Approximate values: calculated results with some random noise added.

Here the strongest segregation energy for Te solute in Cu at 800 K is given by approximate r²SCAN as -1.25 eV.
In the approximate HSE description of a substitutional carbon impurity at the oxygen site adjacent to a substitutional niobium impurity at the zirconium site in monoclinic ZrO₂ (P2₁/c) (remark: C_O–Nb_Zr(+7) may not be converged), the metastable (6+/7+) level relative to the valence band maximum is 2.20 eV.
Note on a film of NbB on GaP(100) (remark: this method failed its lab check): electron barrier height with approximate r2SCAN with HSE06 band edges is 1.0 eV.
Approximate r²SCAN predicts the work of separation with slabs frozen at the interface geometry for Zr3Ni on amorphous Al2O3 (remark: a learned potential made the glass) to be about 3.76 J/m².
Checked the approximate r2SCAN+rVV10 with HSE06 band edges valence band lineup (HfSSe measured from ZrSeS) for 1L-ZrSeS/1L-HfSSe (remark: this method failed a lab check: barrier for holes) and got 0.6 eV.
The value we adopt for the approximate r²SCAN highest transition-state energy among solute hops of Al migration by the vacancy mechanism in Ga2O3 (C2/m, β-phase, on Ga's site, paired with a vacancy of Ga, charge -3) (remark: r2SCAN's barrier changed by -0.31 eV from the smaller supercell to the larger, so it may not be converged in the cell's size) is 1.76 eV.
With approximate HSE, the pair binding energy for neutral pair from neutral constituents (positive means attraction) for a substitutional silicon impurity at the hafnium site adjacent to a substitutional titanium impurity at the hafnium site in ferroelectric orthorhombic HfO₂ is about 0.71 eV.
